crystal  functional  remark  result
P21 Te2O5(100) on Fd-3m Si(111), fit 4  ML-r²SCAN+rVV10 with HSE06 band edges  -  valence band step from Si to Te<sub>2</sub>O<sub>5</sub> -2.0 eV
interface of In<sub>0.3125</sub>Al<sub>0.1875</sub>Ga<sub>0.5</sub>Sb with In<sub>0.875</sub>Ga<sub>0.125</sub>As<sub>0.8125</sub>Sb<sub>0.1875</sub> on a (110) GaSb substrate  ML-HSE06 with spin–orbit coupling  this method failed a lab check  conduction band step from In<sub>0.3125</sub>Al<sub>0.1875</sub>Ga<sub>0.5</sub>Sb to In<sub>0.875</sub>Ga<sub>0.125</sub>As<sub>0.8125</sub>Sb<sub>0.1875</sub> -1.0 eV